Estimates for ideal, clean interfaces

With ML-r2SCAN+rVV10, we obtain for BaTiO3(100) (P4mm) on top of Rb2CaH4(001) (I4/mmm) a separation work of 0.79 J/m².
With ML-r2SCAN+rVV10, we obtain for Fm-3m K2SnCl6(110) on Ama2 Sr2SnS4(010) a separation work of 0.31 J/m².